Estimated by a model fitted to DFT

4H-SiC, interstitial Hf in charge state +2
functional: surrogate r2SCAN
diffusion barrier: 2.38 eV

C [Fd-3m], Re migration by the interstitial mechanism, diamond-cubic, charge +1
functional: ML-r2SCAN
rate-limiting migration barrier: 4.15 eV

β-Si3N4, interstitial Sb atom in charge state -1
functional: ML-predicted HSE06
migration enthalpy: 0.32 eV

ZnTe, S interstitial, q = 0, zinc-blende
functional: surrogate r2SCAN
migration enthalpy: 0.58 eV